According to ML-r2SCAN + spin-orbit coupling, Ca2La2ZnTi3O12 [P21/c] has a valence-band spin splitting of 0.00 meV.

At the ML-HSE06 hybrid DFT level, CrCuGeO6 [P42/nmc] shows a n_max − n_min of 0.121.